Estimates for ideal, clean interfaces

ML-predicted r²SCAN+rVV10 predicts that a Nb₃Se₄(112̄0)/PdGe(101) junction has a work per unit area to separate the interface into two free surfaces of 1.21 J m⁻².
ML-predicted r²SCAN+rVV10 predicts that Im-3m W(110) on F-43m GaAs(111)A (remark: this method failed a lab check: work of separation) has a work per unit area to separate the interface into two free surfaces of 2.69 J m⁻².
ML-predicted r²SCAN+rVV10 predicts that an AgBr(110)/CdSiAs₂(101) junction has a work per unit area to separate the interface into two free surfaces of 0.69 J m⁻².
ML-predicted r²SCAN+rVV10 gives a KHoS₂(101̄4)/GaAs(110) junction a work per unit area to separate the interface into two free surfaces of 0.54 J m⁻².
ML-predicted r²SCAN+rVV10 predicts that P-3m1 HfTe2(0001) on Fm-3m NaCl(110) (remark: this method failed a lab check: work of separation) has a work per unit area to separate the interface into two free surfaces of 0.21 J m⁻².
ML-predicted r²SCAN+rVV10 gives MoN(101̄1) covered by Ca(111) (remark: this method has passed no lab check, and failed one on pairs that react) a reversible work per unit area to separate the interface into two free surfaces of 2.66 J m⁻².
ML-predicted r²SCAN+rVV10 predicts that Ta₂C(0001) covered by CuPd(110) (remark: this method has passed no lab check, and failed one on pairs that react) has a reversible work per unit area to separate the interface into two free surfaces of 4.95 J m⁻².
ML-predicted r²SCAN+rVV10 predicts that a Ru(101̄0)/CdO(100) junction (remark: this method failed a lab check: work of separation) has a work per unit area to separate the interface into two free surfaces of 1.88 J m⁻².
ML-predicted r²SCAN+rVV10 gives Mo₂C(110) covered by Sb(0001) (remark: this method has passed no lab check, and failed one on pairs that react) a reversible work per unit area to separate the interface into two free surfaces of 2.25 J m⁻².
ML-predicted r²SCAN+rVV10 predicts that P4/mmm NbIr(110) on Fd-3m YIr2(110) has a work per unit area to separate the interface into two free surfaces of 4.73 J m⁻².
ML-predicted r²SCAN+rVV10 gives Pnma CoB(001) on Fm-3m SrS(100) (remark: this method failed a lab check: work of separation) a work per unit area to separate the interface into two free surfaces of 1.11 J m⁻².
ML-predicted r²SCAN+rVV10 predicts that a WTe₂(001)/AlB2-type YSi₂(101̄1) junction has a work per unit area to separate the interface into two free surfaces of 0.44 J m⁻².
ML-predicted r²SCAN+rVV10 gives a TiAlN₂(001) [rock salt (100)]/NbSe₂(0001) junction a work per unit area to separate the interface into two free surfaces of 1.97 J m⁻².
ML-predicted r²SCAN+rVV10 predicts that a Co₂AlSi₂(112̄0)/Ti₃AlC(110) junction has a work per unit area to separate the interface into two free surfaces of 3.84 J m⁻².
ML-predicted r²SCAN+rVV10 predicts that Fm-3m Ca(110) on Fd-3m MgAl2O4(110) (remark: this method failed a lab check: work of separation) has a work per unit area to separate the interface into two free surfaces of 1.63 J m⁻².
ML-predicted r²SCAN+rVV10 gives a tetragonal MoO₂(100)/Al(110) junction a work per unit area to separate the interface into two free surfaces of 1.83 J m⁻².
ML-predicted r²SCAN+rVV10 gives a V(100)/Cd(101̄1) junction a work per unit area to separate the interface into two free surfaces of 2.82 J m⁻².
ML-predicted r²SCAN+rVV10 gives I4/m Hf5Te4(110) on Pm-3m Sc3InN(110) a work per unit area to separate the interface into two free surfaces of 1.32 J m⁻².
ML-predicted r²SCAN+rVV10 gives a Fe₃C(010)/Ca₂SiO₄(100) junction (remark: this method failed a lab check: work of separation) a work per unit area to separate the interface into two free surfaces of 0.98 J m⁻².
ML-predicted r²SCAN+rVV10 predicts that an Ag(110)/ThCu₂P₂(101̄1) junction (remark: this method failed a lab check: work of separation) has a work per unit area to separate the interface into two free surfaces of 1.31 J m⁻².
ML-predicted r²SCAN+rVV10 gives a Pd(100)/HoTl(100) junction a work per unit area to separate the interface into two free surfaces of 4.57 J m⁻².
ML-predicted r²SCAN+rVV10 predicts that an YIr₂(111)/Ti(0001) junction has a work per unit area to separate the interface into two free surfaces of 4.26 J m⁻².
ML-predicted r²SCAN+rVV10 gives a VB₂(101̄2)/YNi₂(111) junction a work per unit area to separate the interface into two free surfaces of 3.96 J m⁻².
ML-predicted r²SCAN+rVV10 gives a hexagonal CdS(112̄0)/P₂O₅(100) junction a work per unit area to separate the interface into two free surfaces of 0.14 J m⁻².